Rough figures, taken from calculations and perturbed at random.

Applied to diffusion of interstitial Cu in rhombohedral LaAlO$_{3}$ (R$\bar{3}$c, q=+2, unpaired electrons: 1), approximate DFT-HSE06 gives the migration barrier (in all three dimensions) as 2.0 eV.
The migration barrier (in all three dimensions) for Cd migration by the vacancy mechanism in ZnO (P63mc, wurtzite, on Zn's site, paired with a vacancy of Zn, charge -2), according to approximate DFT-HSE06, is 1.1 eV.
For diffusion of interstitial In in garnet Y$_{3}$Al$_{5}$O$_{12}$ (Ia$\bar{3}$d, q=+1), approximate DFT-r2SCAN gives the migration barrier (in all three dimensions) as about 0.7 eV.
The approximate DFT-HSE06 functional places the migration barrier (in all three dimensions) for migration of the F$_{\mathrm{O}}$–v$_{\mathrm{O}}$ pair in MgO (q=+1) (remark: At the highest saddle the closed shell isn't the lowest electronic state) at about 4.2 eV.
With exchange and correlation described by approximate DFT-HSE06, the migration barrier (in all three dimensions) for diffusion of interstitial As in wurtzite BeO (P6$_{3}$mc, q=-1) is about 1.24 eV.
Density functional theory with approximate DFT-HSE06 puts the migration barrier (along [0 0 1]) for Sb migration by the interstitial mechanism in ZrSiO4 (I41/amd, zircon-type, charge -1) at about 0.3 eV.
For diffusion of interstitial Ti in hexagonal BN (P6$_{3}$/mmc, q=+2, unpaired electrons: 2), we find the approximate DFT-r2SCAN migration barrier (within the (0 0 1) plane) to be 0.83 eV.
